# Surrogate-model predictions for possibly hypothetical materials

We ran ML-r2SCAN on triclinic Na2Li8Mo11W2O44 (space group P-1) and found that its estimated least direct gap with spin-orbit coupling is 3.8 eV. We ran ML-r2SCAN on monoclinic Fr2TeO2F4 (space group C2/m) and found that its estimated least direct gap with spin-orbit coupling is 3.7 eV. We ran ML-HSE06 on monoclinic K2MgHf2Se6 (space group C2/m) and found that its estimated least direct gap with spin-orbit coupling is 2.6 eV. When orthorhombic RbTlCuCl3 (space group Cmcm) is calculated with ML-HSE06, the estimated least direct gap with spin-orbit coupling is 3.0 eV. When Tl2Hf(BO3)2 (space group R-3m) is calculated with ML-HSE06, the estimated least direct gap with spin-orbit coupling is 4.5 eV. When trigonal Pb3Mg3WO6(PO4)2 (space group P321) is calculated with ML-r2SCAN, the estimated least direct gap with spin-orbit coupling is 3.7 eV. When orthorhombic Rb2NaI5 (space group Fmmm) is calculated with ML-r²SCAN+rVV10, the estimated least direct gap with spin-orbit coupling is 1.6 eV. We ran ML-HSE06 on monoclinic Cs2PbZn2Se4 (space group C2/m) and found that its estimated least direct gap with spin-orbit coupling is 2.1 eV. When trigonal Hf2N2S (space group P-3m1) is calculated with ML-r2SCAN, the estimated least direct gap with spin-orbit coupling is 2.3 eV. When monoclinic KSbLa2O6 (space group Cc) is calculated with ML-HSE06, the estimated least direct gap with spin-orbit coupling is 5.2 eV. We ran ML-r2SCAN on tetragonal In2MoO6 (space group P4_2/mnm) and found that its estimated least direct gap with spin-orbit coupling is 1.3 eV. When Ba4NpSc2GeO12 (space group P-3m1) is calculated with ML-HSE06, the estimated least direct gap with spin-orbit coupling is 3.6 eV.